These calculated values have been blurred a little, so none is exact

Calculations on Ti on Al's site in wurtzite AlN (space group P63mc) with approximate HSE06 yield a transition level above valence band (0/-1) of 4.97 eV.
Calculations on Al on Si's site next to Se on Si's site in diamond cubic Si (space group Fd-3m) with approximate HSE06 (remark: at or just beyond a band edge in HSE06) yield a transition level below conduction band (0/-1) of -0.58 eV.
Calculations on the H-Mg pair (Hᵢ–Mg_Si) in low quartz (SiO₂) with approximate HSE06 yield a binding energy (positive if they attract) (Mg_Si(-2) + H_i(+1) → Mg_Si–H_i(-1)) of 3.39 eV.
Calculations on Ta migration by the interstitial mechanism in SiC (space group F-43m) (3C, charge +1) with approximate HSE06 (remark: r2SCAN's barrier changed by -0.30 eV from the smaller supercell to the larger, so it may not be converged in the cell's size; In r2SCAN, at the lowest form, the triplet lies only +0.33 eV from the closed shell before it relaxes, and it has a path only in the smaller cell) yield a migration barrier (in all three dimensions) of 1.07 eV.
With approximate HSE06, we obtain for the vacancy-In pair (VN–InGa) in wurtzite GaN a binding energy (positive if they attract) (In_Ga(0) + v_N(+1) → In_Ga–v_N(+1)) of 0.53 eV.
Calculations on the Mg-Ga pair (MgHf–GaHf) in HfZrO₄ (space group Pc, No. 7) (compositionally ordered alloy) with approximate HSE06 (remark: the host may rearrange around Ga_Hf–Mg_Hf(0); the host may rearrange around Mg_Hf(0)) yield a binding energy (positive if they attract) (Ga_Hf(0) + Mg_Hf(0) → Ga_Hf–Mg_Hf(0)) of 0.94 eV.
With approximate HSE06, we obtain for the Ta-Mg pair (TaZr–MgZr) in monoclinic ZrO₂ (space group P2₁/c, No. 14) (remark: the host may rearrange around Mg_Zr–Ta_Zr(+2); the host may rearrange around Mg_Zr–Ta_Zr(+1)) a transition level above valence band (+2/+1) of 0.79 eV.
With approximate HSE06, we obtain for the W-Lu pair (WHf–LuHf) in m-HfO₂ a transition level above valence band (+1/0) of 3.09 eV.
Calculations on the vacancy-Ti pair (VO–TiIn) in cubic In₂O₃ with approximate HSE06 yield a binding energy (positive if they attract) (Fermi level at the conduction band's bottom) of 0.03 eV.
With approximate HSE06, we obtain for Nb on Ti's site next to a vacancy of Ti in rutile TiO2 (space group P42/mnm) (remark: sensitive to the host's soft mode; the host may rearrange around Nb_Ti–v_Ti(0); the host may rearrange around v_Ti(0)) a binding energy (positive if they attract) (between neutral defects) of 2.07 eV.
Calculations on Mg on Al's site next to N on O's site in α-Al2O3 (space group R-3c) with approximate HSE06 yield a binding energy (positive if they attract) (Mg_Al(-1) + N_O(+3) → Mg_Al–N_O(+2)) of 1.88 eV.
Calculations on diffusion of interstitial S in bixbyite Sc₂O₃ (-2 charge state) with approximate r2SCAN (remark: In r2SCAN a form with the displaced host atom further from the guest, or the host further rearranged, lies up to 1.1 eV below the lowest compact form) yield a migration barrier (in all three dimensions) of 1.81 eV.